# Learned estimates of DFT results for known or invented materials (not calculations)

Q: What does ML-r²SCAN+rVV10 shifted to the HSE06 gap give for tin(II) methylphosphonate (CH3O3PSn) [Pm]?
A: The η_max of an ideal 0.5 μm thick solar cell (direct transitions only) is 0 %.